## In₀.₄₃₇₅Al₀.₅Ga₀.₀₆₂₅P/GaAs₁₋ₓPₓ (x = 0.0625) heterojunction, (110) orientation, at the in-plane lattice constant of GaAs
ML-HSE06 + spin-orbit coupling results
estimated first layer's gap: 2.22 eV

## In₀.₅Al₀.₄₃₇₅Ga₀.₀₆₂₅As/AlAs₁₋ₓSbₓ (x = 0.5625) heterojunction, (001) orientation, at the in-plane lattice constant of AlAs₀.₃₁₂₅Sb₀.₆₈₇₅
ML-HSE06 + spin-orbit coupling results
estimated first layer's gap: 1.06 eV

## In₀.₀₆₂₅Al₀.₉₃₇₅As₀.₁₈₇₅P₀.₈₁₂₅/AlₓGa₁₋ₓAs (x = 0.3125) heterojunction, (001) orientation, at the in-plane lattice constant of AlAs₀.₅₆₂₅P₀.₄₃₇₅
ML-HSE06 + spin-orbit coupling results
estimated first layer's gap: 2.06 eV

## AlAs₁₋ₓSbₓ (x = 0.1875)/ZnₓMg₁₋ₓSe (x = 0.5625) heterojunction, (001) orientation, at the in-plane lattice constant of AlAs₀.₈₁₂₅Sb₀.₁₈₇₅
ML-HSE06 + spin-orbit coupling results
estimated first layer's gap: 1.68 eV

## InAs₁₋ₓSbₓ (x = 0.0625)/In₀.₁₂₅Al₀.₈₇₅As₀.₁₂₅Sb₀.₈₇₅ heterojunction, (110) orientation, at the in-plane lattice constant of AlP₀.₁₂₅Sb₀.₈₇₅
ML-HSE06 + spin-orbit coupling results
estimated first layer's gap: 0.193 eV

## Zn₀.₈₇₅Cd₀.₀₆₂₅Mg₀.₀₆₂₅Se/Hg₀.₃₁₂₅Zn₀.₆₈₇₅S₀.₆₈₇₅Se₀.₃₁₂₅ heterojunction, (110) orientation, at the in-plane lattice constant of GaAs
ML-HSE06 + spin-orbit coupling results
estimated first layer's gap: 2.30 eV

## InₓAl₁₋ₓP (x = 0.3125)/AlAs₁₋ₓSbₓ (x = 0.25) heterojunction, (001) orientation, at the in-plane lattice constant of GaP
ML-HSE06 + spin-orbit coupling results
estimated first layer's gap: 1.93 eV

## InAs0.9375Sb0.0625/Al0.1875Ga0.8125As0.5Sb0.5 on In0.375Al0.625As(001)
ML-HSE06 + spin-orbit coupling results
estimated first layer's gap: 0.231 eV